Rb9NbCl6O4 (space group #5) by ML-r2SCAN+rVV10 -> hole mass 21.5 m_e
Rb2PaAs2S7 (space group C2) by ML-r2SCAN+rVV10 -> hole mass 18.0 m_e